Calculated results with some random noise added

According to approximate HSE06 hybrid DFT, a N_P-V_P pair in InP has a pair binding energy (N_P^× + V_P′ ⇌ (N_P-V_P)′, positive means attraction) of -0.05 eV. According to approximate r2SCAN meta-GGA, Zn_i diffusion in SiO2 (P3_221, No. 154) (α-quartz, neutral) has a ΔE_m ([0 0 1] direction) of 0.43 eV. At the approximate HSE06 hybrid DFT level, a C_O-Li_i pair in beta-Ga2O3 shows a pair binding energy (E_F = E_v + E_g/2, positive means attraction) of -0.77 eV. According to approximate HSE06 hybrid DFT, a Be_Ga-In_Ga pair in GaN has a trap level E_t − E_v (0/1-) of 0.28 eV.